Surrogate-model predictions

crystal, space group, system, method, remark, result
SiC, P63mc, "Mn migration by the interstitial mechanism, 4H, charge +3", ML-estimated r²SCAN, -, migration barrier 2.96 eV
GaN, P63mc, "Mo migration by the interstitial mechanism, wurtzite, charge 0", ML-r²SCAN, -, migration barrier 1.66 eV
HfO₂, "Pca2₁, #29", "Ruᵢ diffusion, polar orthorhombic, neutral", estimated HSE, -, migration barrier 1.92 eV
AlN, "P6₃mc, #186", "Niᵢ diffusion, wurtzite, +1 charge state", ML-r²SCAN, -, migration barrier 1.01 eV
rutile SnO₂, -, Ga(Sn)–Clᵢ, ML-HSE, -, pair binding energy for Ga(Sn)⁰ + Clᵢ⁺¹ → (Ga(Sn)-Clᵢ)⁺¹ (positive if bound) 1.17 eV
monoclinic ZrO2, P21/c, As on O's site next to As on Zr's site, ML-predicted HSE, -, pair binding energy for As(O)⁺⁷ + As(Zr)⁺¹ → (As(O)-As(Zr))⁺⁸ (positive if bound) -0.3 eV
h-BN, P63/mmc, Cl on N's site next to Sn on B's site, ML-HSE, -, pair binding energy for Cl(N)⁺² + Sn(B)⁻¹ → (Cl(N)-Sn(B))⁺¹ (positive if bound) 4.06 eV
CaF2, Fm-3m, Al on Ca's site next to C on Ca's site, estimated HSE, -, pair binding energy for Al(Ca)⁺¹ + C(Ca)⁻⁴ → (Al(Ca)-C(Ca))⁻³ (positive if bound) 2.47 eV
β-Si₃N₄, -, Sr(Si)–Vac(N), ML-HSE, shallow levels aren't counted, (+3/+2) level relative to the valence band maximum 0.14 eV
InGaZnO4, P2/m, "Br on O's site next to Mg on Zn's site, an ordered alloy", ML-HSE, shallow levels aren't counted, (+3/+2) level relative to the valence band maximum 0.07 eV
diamond cubic Si, Fd-3m, Pt on Si's site next to interstitial Cr, surrogate HSE, -, pair binding energy for neutral pair from neutral constituents (positive if bound) 1.62 eV
diamond (C), -, Clᵢ–Nᵢ, surrogate HSE, -, pair binding energy for E_F at the CBM (positive if bound) 1.93 eV
GeO₂, "P4₂/mnm, #136", "Sᵢ diffusion, rutile, +2 charge state", ML-estimated HSE, -, migration barrier 1.41 eV
low quartz (SiO₂), -, Ca(Si)–Sn(Si), ML-HSE, shallow levels aren't counted, (-1/-2) level relative to the valence band maximum 3.35 eV
alpha-SnO, P4/nmm, Ag on Sn's site next to interstitial F, ML-predicted HSE, -, pair binding energy for Ag(Sn)⁰ + Fᵢ⁰ → (Ag(Sn)-Fᵢ)⁰ (positive if bound) 0.61 eV
zincblende GaAs, "F-43m, #216", C(As)–Coᵢ, ML-predicted HSE, -, pair binding energy for neutral pair from neutral constituents (positive if bound) 1.82 eV
Al₂O₃, "R-3c, #167", "Niᵢ diffusion, corundum, +3 charge state", surrogate r²SCAN, -, migration barrier 3.33 eV
LaAlO3, R-3c, "Mn migration by the interstitial mechanism, rhombohedral, charge +1", ML-r²SCAN, -, migration barrier 1.33 eV
HfSiO₄, "I4₁/amd, #141", "Vac(O)-mediated Se(O) diffusion, zircon-type, +2 charge state", ML-predicted HSE, -, migration barrier 3.13 eV
Sc₂O₃, "Ia-3, #206", "Vac(Sc)-mediated Fe(Sc) diffusion, bixbyite, -3 charge state", ML-estimated HSE, -, migration barrier 2.3 eV
2H-MoS2, P63/mmc, P on S's site next to Se on S's site, surrogate HSE, -, pair binding energy for P(S)⁻¹ + Se(S)⁰ → (P(S)-Se(S))⁻¹ (positive if bound) -0.04 eV
MgO, Fm-3m, S on O's site next to a vacancy of Mg, ML-predicted HSE, shallow levels aren't counted, (+4/+2) level relative to the valence band maximum 0.61 eV
bixbyite In₂O₃, -, Mg(In)–P(O), ML-HSE, shallow levels aren't counted, (+2/0) level relative to the valence band maximum 2.32 eV
3C-GaP, -, Sc(Ga)–Niᵢ, surrogate HSE, shallow levels aren't counted, (+1/0) level relative to the valence band maximum 0.55 eV
ZnSe, "F-43m, #216", "Brᵢ diffusion, zinc-blende, -1 charge state", estimated r²SCAN, -, migration barrier 0.79 eV
zincblende Si₀.₅Ge₀.₅, "F-43m, #216", "Pd(Ge)–Sc(Ge), compositionally ordered alloy", estimated HSE, -, pair binding energy for neutral pair from neutral constituents (positive if bound) 0.61 eV
A-type La₂O₃, -, Si(La)–Crᵢ, ML-HSE, shallow levels aren't counted, (+3/+2) level relative to the valence band maximum 2.86 eV
anatase TiO2, I41/amd, Re on Ti's site next to interstitial Ni, estimated HSE, shallow levels aren't counted, (0/-1) level relative to the valence band maximum 3.64 eV